# Predictions of a model fitted to DFT for real and hypothetical materials (not simulated directly)

Sr4Zn4Co3NiSb8 (space group R-3m, No. 166) | ML-r2SCAN meta-GGA | √⟨v_F²⟩ 3.46 ×10⁵ m/s
Mg12In3Sn (space group P4/mmm) | ML-r2SCAN meta-GGA | √⟨v_F²⟩ 10.3 ×10⁵ m/s
NbNiRuCu (space group C2/m, No. 12) | ML-r2SCAN meta-GGA | √⟨v_F²⟩ 3.37 ×10⁵ m/s
Hf2V2Ru (space group I4/mmm, No. 139) | ML-r2SCAN meta-GGA | √⟨v_F²⟩ 2.83 ×10⁵ m/s